These calculated values have been blurred a little, so none is exact

Formula  Case  Functional  Remark  Pairing energy (> 0 is attractive) for neutral pair from neutral constituents [eV]
baddeleyite-type HfO₂  Sr_Hf–Y_Hf complex  approximate HSE  the host may rearrange around Sr_Hf–Y_Hf(0); the host may rearrange around Sr_Hf(0)  0.54